# Neural-network predictions for real and hypothetical materials

ML-HSE06 hybrid DFT gives In₂Fr₂Si₃O₁₀ in P1, no. 1 an estimated energy band gap of 4.65 eV. ML-HSE06 hybrid DFT predicts that RhPt2 in C2/m has an estimated energy band gap of 0.00 eV.